Machine-learning estimates, not calculations

According to ML-estimated r2SCAN, interstitial Ta (Ta<sub>i</sub>) diffusion in 4H-SiC (1+ charge state) has a migration barrier of 2.34 eV. According to ML-predicted HSE06, interstitial Be (Be<sub>i</sub>) diffusion in ordered zincblende In<sub>0.5</sub>Ga<sub>0.5</sub>As (neutral charge state) has a migration barrier of 0.89 eV. According to surrogate HSE06, interstitial Ti (Ti<sub>i</sub>) diffusion in bixbyite In<sub>2</sub>O<sub>3</sub> (2+ charge state) has a migration barrier of 1.52 eV. At the ML-predicted HSE06 level, C migration by the interstitial mechanism in ZrO2 (P42/nmc) (tetragonal, charge +4) shows a migration barrier of 1.58 eV. At the ML-estimated r2SCAN level, interstitial Ga (Ga<sub>i</sub>) diffusion in garnet Y<sub>3</sub>Al<sub>5</sub>O<sub>12</sub> (3+ charge state) shows a migration barrier of 0.89 eV. According to estimated HSE06, interstitial Al (Al<sub>i</sub>) diffusion in zircon-type ZrSiO<sub>4</sub> (1+ charge state) has a migration barrier of 1.22 eV. At the ML-estimated r2SCAN level, migration of the As<sub>O</sub>–V<sub>O</sub> pair in corundum Al<sub>2</sub>O<sub>3</sub> (1+ charge state) shows a migration barrier of 2.96 eV. At the estimated r2SCAN level, Ba migration by the vacancy mechanism in CoSi2 (Fm-3m) (fluorite-type, on Si's site, paired with a vacancy of Si) shows a migration barrier of 2.5 eV. According to ML-predicted r2SCAN, migration of the C<sub>O</sub>–V<sub>O</sub> pair in α-quartz GeO<sub>2</sub> (neutral charge state) has a migration barrier of 3.06 eV. According to estimated r2SCAN, interstitial Pd (Pd<sub>i</sub>) diffusion in ZnSe (neutral charge state) has a migration barrier of 0.4 eV. At the ML-r2SCAN level, interstitial Br (Br<sub>i</sub>) diffusion in rutile SnO<sub>2</sub> (1+ charge state) shows a migration barrier of 0.48 eV. According to ML-HSE06, interstitial Ni (Ni<sub>i</sub>) diffusion in rhombohedral LiTaO<sub>3</sub> (1+ charge state) has a migration barrier of 1.13 eV. According to ML-predicted HSE06, interstitial Ti (Ti<sub>i</sub>) diffusion in ZnO (4+ charge state) has a migration barrier of 1.45 eV. At the ML-HSE06 level, interstitial Pd (Pd<sub>i</sub>) diffusion in zincblende BN (2+ charge state) shows a migration barrier of 1.78 eV. According to ML-estimated r2SCAN, interstitial Ru (Ru<sub>i</sub>) diffusion in CdTe (1+ charge state) has a migration barrier of 0.66 eV. According to ML-r2SCAN, interstitial As (As<sub>i</sub>) diffusion in rhombohedral LaAlO<sub>3</sub> (3+ charge state) has a migration barrier of 2 eV. According to estimated HSE06, O migration by the interstitial mechanism in MoS2 (P63/mmc) (bulk 2H, charge 0) has a migration barrier of 1.51 eV. According to ML-estimated r2SCAN, Cr migration by the interstitial mechanism in SiO2 (P3221) (α-quartz, charge +3) has a migration barrier of 0.55 eV.